monoclinic intermetallic Sr₃RhCu₃ (space group C2/m) by ML-r²SCAN → magnetic moment 0.001 Bohr magnetons per atom
OsH3 (space group Pnma) by ML-r²SCAN → magnetic moment 0.000 Bohr magnetons per atom